Estimated by a model fitted to DFT

Compound  Method  Remark  W_sep [J m⁻²]
Im-3m Ta(111) on P63/mmc MoS2(0001)  ML-predicted r2SCAN+rVV10  this method failed a lab check: work of separation  1.69
Ni3Se2(01-12) [R32] grown on BaTiO3(210) [P4mm]  ML-predicted r2SCAN+rVV10  this method failed a lab check: work of separation  0.54
Fm-3m HfN(100) on P4/nmm BaHCl(001)  ML-predicted r2SCAN+rVV10  this method failed a lab check: work of separation  0.72
Cu3TaSe4(110) [P-43m] grown on ZnS(110) [F-43m]  ML-predicted r2SCAN+rVV10  -  0.75
Hf2S(0001) [P63/mmc] grown on Ca2Ge(001) [Pnma]  ML-predicted r2SCAN+rVV10  this method failed a lab check: work of separation  1.92
Ni2Si(100) [Pnma] grown on YAg(110) [Pm-3m]  ML-predicted r2SCAN+rVV10  -  3.35
YF3(111)–Sr(111) interface  ML-predicted r2SCAN+rVV10  this method failed a lab check: a work of adhesion's change between two substrates  0.8
Mg(0001) on Sc-ended ScB2(11−21) (aluminium diboride structure)  ML-predicted r2SCAN+rVV10  this method has passed no lab check, and failed one on pairs that react  1.42
TbAs(100) [Fm-3m] grown on Ba2SnO4(001) [I4/mmm]  ML-predicted r2SCAN+rVV10  this method failed a lab check: work of separation  1.08
Ba2SnO4(001) [I4/mmm] grown on RuS2(100) [Pa-3]  ML-predicted r2SCAN+rVV10  -  0.54
P-31m Ta2N(10-10) on Pmc21 AlInN2(010) [wurtzite (10-10)]  ML-predicted r2SCAN+rVV10  this method failed a lab check: work of separation  3.25
CoSi(100) [P213] grown on MgAg(100) [Pm-3m]  ML-predicted r2SCAN+rVV10  -  2.29
polar orthorhombic hafnia-type HfO2(110)–Y(0001) interface  ML-predicted r2SCAN+rVV10  this method failed a lab check: a work of adhesion's change between two substrates  2.28
Pt2Te3(0001) [R-3m] grown on Cs2S3(110) [Cmc21]  ML-predicted r2SCAN+rVV10  this method failed a lab check: work of separation  0.24
CuAu3(111) [Pm-3m] grown on PtCoO2(0001) [R-3m]  ML-predicted r2SCAN+rVV10  -  4.28
R-3c Al2O3(01-12) on C2/m HgCdO2(11-1)  ML-predicted r2SCAN+rVV10  -  1.77
Sr3P4(010) [Fdd2] grown on SnO2(101) [P42/mnm]  ML-predicted r2SCAN+rVV10  -  1.5
YSi2(10-11) [P6/mmm] grown on Fe(110) [Im-3m]  ML-predicted r2SCAN+rVV10  -  3.41
Ru(10-11) [P63/mmc] grown on TaSi2(0001) [P6422]  ML-predicted r2SCAN+rVV10  -  5.7
Ti3InN(100) [Pm-3m] grown on CoCr2O4(100) [Fd-3m]  ML-predicted r2SCAN+rVV10  this method failed a lab check: work of separation  4.43
YSi(010)–Pt3Sn(111) interface  ML-predicted r2SCAN+rVV10  this method has passed no lab check, and failed one on pairs that react  2.93
Fm-3m Ir(100) on Amm2 BaTiO3(010)  ML-predicted r2SCAN+rVV10  this method failed a lab check: work of separation  1.67
GdScO3(100) [Pnma] grown on Rb2PtS2(001) [Immm]  ML-predicted r2SCAN+rVV10  -  0.3
RbDyO2(0001) [R-3m] grown on B6P(01-12) [R-3m]  ML-predicted r2SCAN+rVV10  -  0.41